# Learned estimates of DFT results for possibly hypothetical materials (not simulated directly)

[ML-r²SCAN] Ca5Cu in C2/m: intensity reflection coefficient at 633 nm = 76.5 %
[ML-r²SCAN] InN6Zn in P4/mmm: intensity reflection coefficient at 633 nm = 31.8 %
[ML-r²SCAN] Be3ZnGe4Pd2Pt6 in Pmmn: intensity reflection coefficient at 633 nm = 56.6 %
[ML-r²SCAN] HfNi3MoC2N in P6322: intensity reflection coefficient at 633 nm = 48.2 %
[ML-r²SCAN] CaPtAuSn in C2/m: intensity reflection coefficient at 633 nm = 58.9 %
[ML-r²SCAN] Mg2Rh2Ga3 in C2/m: intensity reflection coefficient at 633 nm = 52.8 %
[ML-r2SCAN+rVV10] Hf4BTe5 in C2/m: intensity reflection coefficient at 633 nm = 40.6 %
[ML-r²SCAN] LaZn2Ga in Amm2: intensity reflection coefficient at 633 nm = 62.3 %
[ML-r²SCAN] Pd9In2Ga in P4/mmm: intensity reflection coefficient at 633 nm = 66.0 %
[ML-r²SCAN] SrIrMg3 in P4/nmm: intensity reflection coefficient at 633 nm = 40.3 %
[ML-r²SCAN] Y2CrCu in P21/m: intensity reflection coefficient at 633 nm = 53.9 %
[ML-r²SCAN] Zr3NbMn8 in R3m: intensity reflection coefficient at 633 nm = 57.0 %
[ML-r²SCAN] Fe2NiAl3 in Cmmm: intensity reflection coefficient at 633 nm = 54.6 %
[ML-r²SCAN] Ni2Pd6Cu in Fmmm: intensity reflection coefficient at 633 nm = 71.1 %
[ML-r²SCAN] Sc5AlSn4 in P4/mmm: intensity reflection coefficient at 633 nm = 50.9 %
[ML-r²SCAN] Hf2ZrC2 in C2/m: intensity reflection coefficient at 633 nm = 43.4 %